Estimated by a model fitted to DFT

With surrogate r2SCAN+rVV10, we obtain for tetragonal AgLaOS(102) on a trigonal CaMg₂Sb₂(0001) substrate a W_sep of 1.11 J/m^2. With surrogate r2SCAN+rVV10, we obtain for tetragonal TaO₂(110) on a rhombohedral Ba₂NF(0001) substrate (remark: this method failed a lab check: work of separation) a W_sep of 1.71 J/m^2. Calculations on P21/m TaSe3(001) on F-43m HfPdSn(110) with surrogate r2SCAN+rVV10 (remark: this method failed a lab check: work of separation) yield a W_sep of 1.49 J/m^2. With surrogate r2SCAN+rVV10, we obtain for V(110) on BaWO4(001) (scheelite structure) (remark: this method failed a lab check: a work of adhesion's change between two substrates) a W_sep of 1.71 J/m^2. Calculations on fcc Ag(100) on a L12 VRh₃(100) substrate with surrogate r2SCAN+rVV10 yield a W_sep of 3.39 J/m^2. Calculations on P4/mmm BaNb4O6(001) on F-43m AlSb(110) with surrogate r2SCAN+rVV10 (remark: this method failed a lab check: work of separation) yield a W_sep of 0.57 J/m^2. Calculations on hexagonal NbAu₂(10-11) on a cubic RbCl(110) substrate with surrogate r2SCAN+rVV10 (remark: this method failed a lab check: work of separation) yield a W_sep of 0.68 J/m^2. With surrogate r2SCAN+rVV10, we obtain for Pm-3m ZrRh3(100) on P6/mmm HfB2(0001) a W_sep of 6.45 J/m^2.